Machine-learning estimates, not calculations

[surrogate r2SCAN+rVV10] cubic NdPt₂(110)/cubic AlP(110) stack (remark: this method failed a lab check: work of separation): interfacial work of separation = 2.32 J m⁻²
[surrogate r2SCAN+rVV10] Pm-3m ZrRu(110) on R-3m TlSbTe2(11-20) (remark: this method failed a lab check: work of separation): interfacial work of separation = 2.08 J m⁻²
[surrogate r2SCAN+rVV10] W(110) (Pm3̄n)/TaN(101̄0) (P6̄2m) stack: interfacial work of separation = 4.91 J m⁻²
[surrogate r2SCAN+rVV10] tetragonal V₈N(100)/tetragonal LaCuOSe(100) stack (remark: this method failed a lab check: work of separation): interfacial work of separation = 2.47 J m⁻²